Approximate values from a learned model for materials that may not exist (not first-principles results):

| Compound | Space group | System | Functional | Remark | Result |
|---|---|---|---|---|---|
| monoclinic InAl₂As₃ | Cc, #9 | carbon-for-arsenic substitution (C_{As}), optimal growth conditions for forming the defect | ML-r2SCAN+rVV10 with HSE06 band edges | further charges may be stable | ΔHf (EF = E_VBM + Eg/2) 1.40 eV |
| orthorhombic LaMg₂NbN₄ | Pmn2₁, #31 | cobalt-for-niobium substitution (Co_{Nb}), optimal growth conditions for forming the defect | ML-r2SCAN with HSE06 band edges | further charges may be stable | ΔHf (EF = E_VBM + Eg/2) 2.86 eV |
| orthorhombic trilithium heptaphosphide | P2₁2₁2₁, #19 | selenium-for-phosphorus substitution (Se_{P}), optimal growth conditions for forming the defect | ML-r2SCAN with HSE06 band edges | further charges may be stable | ΔHf (EF = E_VBM + Eg/2) 2.06 eV |
| monoclinic BiSb₇Te₁₂ | C2/m, #12 | palladium-for-antimony substitution (Pd_{Sb}) | an ML model of the study of a defect (r2SCAN+rVV10, against HSE06's band edges) | further charges may be stable | defect formation energy for a midgap Fermi level, minimized over the allowed atomic chemical potentials 0.63 eV |
| MgCdGe2As4 | I-4 | Al on Mg's site, in the growth that favours it most | ML-r2SCAN+rVV10 with HSE06 band edges | further charges may be stable | ΔHf (EF = E_VBM + Eg/2) 0.25 eV |
| monoclinic SrCaLu₂O₅ | P2₁/m, #11 | lutetium vacancy (V_{Lu}), optimal growth conditions for forming the defect | ML-r2SCAN with HSE06 band edges | further charges may be stable | ΔHf (EF = E_VBM + Eg/2) 0.42 eV |
| monoclinic Na₃RbTi₂S₆ | C2/m, #12 | vanadium-for-titanium substitution | an ML model of the study of a defect (r2SCAN, against HSE06's band edges) | further charges may be stable | defect formation energy for a midgap Fermi level, minimized over the allowed atomic chemical potentials 0.36 eV |
| monoclinic Cs₂Hg₂ZnSiSe₆ | C2/c, #15 | lithium-for-mercury substitution (Li_{Hg}), optimal growth conditions for forming the defect | ML-r2SCAN+rVV10 with HSE06 band edges | further charges may be stable | ΔHf (EF = E_VBM + Eg/2) 0.00 eV |